rhombohedral barium cobalt vanadate in No. 148 was studied in ML-r²SCAN+U, where its bulk modulus B_0 equals 77 GPa.
rhombohedral Sr6PbZr(BO3)6 in No. 148 was studied in ML-r²SCAN+rVV10, where its average electron effective mass equals 4.1 m₀.
Within ML-r²SCAN+rVV10, Cr(110) on MoB(112) (α-MoB structure) (remark: this method failed a lab check) is found to have an interface separation energy of 4.48 J/m².
Within ML-r²SCAN, crystalline Y on amorphous ZrO2 (remark: a learned potential made the glass) is found to have an unrelaxed W_ad of 5.00 J/m².
Within ML-r²SCAN, monoclinic Zn5ScS6 in No. 12 is found to have an unscreened plasma frequency of 2.09 eV.
Within ML-r²SCAN, monoclinic Sn7Ge3 in No. 4 is found to have an unscreened plasma frequency of 1.34 eV.
Within ML-HSE, a (100)-oriented surface of tetragonal K2HfMo2O9 in No. 84 (from the bulk band edges) is found to have an ionisation energy of 7.62 eV.
CuAl2 on a Si(111) substrate was studied in ML-r²SCAN, where its interfacial energy equals 0.89 J/m².
FrAgHfSe3 in P21/m was studied in ML-r²SCAN, where its average electron effective mass equals 0.74 m₀.
Within ML-DD-RSH-CAM, an O-on-F antisite defect in monoclinic BaWSeO5F2 in No. 14 (remark: further charges may be stable) is found to have a (1+/0) level relative to the valence band maximum of 2.39 eV.
melt-quenched amorphous Sb14Si14Se72 was studied in ML-HSE (remark: a learned potential made the glass), where its predicted bandgap without tail states equals 2.11 eV.
Within ML-r²SCAN+U and HSE06, CsRb2PuF6 in P21/c is found to have a static relative permittivity of 7.6.
2L-LuTe3 was studied in ML-r²SCAN+rVV10 (remark: this method failed a lab check), where its separation energy per unit area equals 0.391 J/m².
NiLaMnSbO6 in Pc was studied in ML-r²SCAN+U, where its m_h equals 4.4 m₀.
the In0.6875Ga0.3125As/ZnS0.3125Se0.4375Te0.25 heterojunction, pseudomorphic on Zn0.75Cd0.25Se(001) was studied in ML-HSE06 + spin-orbit coupling (remark: this method failed a lab check), where its valence band offset of In0.6875Ga0.3125As with respect to ZnS0.3125Se0.4375Te0.25 equals 0.72 eV.
Within ML-r²SCAN, monoclinic Rb2TlInS4 in No. 10 is found to have a predicted bandgap of 1.19 eV.
Within ML-r²SCAN+rVV10, triclinic Bi7IrAs8S24 in No. 1 is found to have a predicted bandgap of 1.07 eV.
Within ML-r²SCAN, trigonal MgAl2C2 in No. 164 (remark: without LO-TO splitting) is found to have a highest phonon wavenumber at q = 0 (without LO–TO splitting) of 669 cm^-1.
A Mg substitutional on Cu in orthorhombic Ba2MnCu2Ag2S5 in No. 67 was studied in ML-HSE (remark: further charges may be stable), where its (1+/0) level relative to the valence band maximum equals 1.86 eV.
Within ML-HSE, a neutral O monovacancy in monoclinic NaAg3Pt2O6 in No. 12 (O-rich) is found to have a defect formation energy of 2.19 eV.
monoclinic In8Al4SbAs11 in No. 6 was studied in ML-DD-RSH-CAM with spin-orbit coupling, where its predicted bandgap equals 1.00 eV.
A Zr substitutional on In in tetragonal MgIn2SnAs4 in No. 121 was studied in ML-HSE (remark: further charges may be stable), where its (1+/0) level relative to the valence band maximum equals 0.91 eV.
Within ML-HSEsol, cubic tin carbide in No. 216 is found to have a predicted bandgap of 1.26 eV.
Ca3NCl3 in Pm-3m was studied in ML-HSE06 with spin-orbit coupling where it matters, averaged at 300 K, over all directions, where its avg. m_h* at the HSE06 level equals 0.94 m₀.
Re3La/a-Al2O3 was studied in ML-r²SCAN (remark: a learned potential made the glass; this method failed a lab check), where its WF_eff equals 3.41 eV.
rhombohedral Re2BiPt3 in No. 146 was studied in ML-r²SCAN, where its modulus of rigidity (G) equals 47.8 GPa.
Fe8NiAg3 in R3m was studied in ML-r²SCAN, where its modulus of rigidity (G) equals 51 GPa.
RbLi3S2 in C2/m was studied in ML-r²SCAN+rVV10, where its modulus of rigidity (G) equals 19.7 GPa.
melt-quenched amorphous 68SiO2–21GeO2–11ZrO2 (mol%) was studied in ML-r²SCAN (remark: a learned potential made the glass), where its low-frequency dielectric constant equals 4.97.
Within ML-r²SCAN+rVV10, cubic CoSi(111) grown on orthorhombic Y4C5(110) (remark: this method failed a lab check) is found to have a work of separation per unit area of 2.76 J/m².
Within ML-r²SCAN, orthorhombic Tl2PtBr2Cl2 in No. 25 is found to have a high-frequency dielectric constant ε_∞ (r2SCAN) of 4.34.
Within ML-HSE06 + spin-orbit coupling, InAs0.8125P0.1875/AlAs0.5625Sb0.4375 on InP(001) (remark: this method failed a lab check) is found to have a conduction band offset of AlAs0.5625Sb0.4375 with respect to InAs0.8125P0.1875 of 0.95 eV.